ML estimates for materials that may not exist:

| crystal | space group | system | method | result |
|---|---|---|---|---|
| RaSiGeO5 | Fmmm | - | ML-r2SCAN meta-GGA | formation energy with spin-orbit coupling -2.67 eV/atom |
| Mg2Ir4C | I4_1/amd | - | ML-r2SCAN meta-GGA | resistivity times mean free path 15.7 ×10⁻¹⁶ Ω m² |
| Ti3Pt2Mo3 | P-62m | - | ML-r2SCAN meta-GGA | density 11.0 g/cm³ |
| CdAg5SnP3S16 | P-3m1 | at 300 K | ML-r2SCAN meta-GGA | lattice thermal diffusivity 0.347 mm²/s |